Source of all values: a machine-learned model estimating the named method's output, not calculations or measurements. Some random noise has been added.

The value we adopt for the ML-estimated r2SCAN+rVV10 relaxed adhesion energy (work per area to split the interface, minimized over which surface keeps the impurity) of W(110) deposited over 2.3 Cl atoms per square nanometre on Sr-ended cubic perovskite-type SrVO3(001) (remark: this method has passed no lab check, and failed one on pairs that react) is 0.7 J/m2.
Estimated relaxed separation work (lower of the values for leaving the impurity on the film or on the substrate) for fluorite-type CeO2(111) coated with Pt(111), with Si at 11.2 atoms per nm² at the boundary (remark: this method failed a lab check: a work of adhesion's change between two substrates) (ML-estimated r2SCAN+rVV10): 1.60 J/m².
The table lists the ML-estimated r2SCAN+rVV10 relaxed film-substrate work of separation for Al(001) on rutile-type TiO2(110) with O at an areal density of 13.6 nm^-2 between them (remark: this method failed a lab check: a work of adhesion's change between two substrates) as 2.4 J/m².
The short answer is that the ML-estimated r2SCAN+rVV10 impurity-modified work of separation for a layer of Cr(110) on a substrate of rock salt-type LiCl(001) with 9.7 N atoms per square nanometre sandwiched between them (remark: this method failed a lab check: a work of adhesion's change between two substrates) is 0.3 J/m².
The ML-estimated r2SCAN+rVV10 number for the relaxed separation work of Cu(111) on Ru-ended caesium chloride-type RuSi(111) with an amount of Ti equivalent to 0.11 ML trapped beneath the film (remark: this method has passed no lab check, and failed one on pairs that react) is 3.0 J/m2.
For CuZn(110) bonded to TaN(001) (rock salt structure) with H at a dose of 3.5e14 cm^-2 in between (remark: this method has passed no lab check, and failed one on pairs that react), the ML-estimated r2SCAN+rVV10 relaxed film-substrate work of separation is 2.1 J/m².
Question: For the Mo(110)/NbB(010) (CrB structure) boundary decorated with F at 3/4 monolayer coverage (remark: not checked against measurements), what is the relaxed separation work (lower of the values for leaving the impurity on the film or on the substrate) in ML-estimated r2SCAN? Answer: 0.8 J/m2.
